Estimates, from a fitted model

ZrCu₄As₂ shows an ML-estimated thermal conductivity of around 7.5 W/(m K).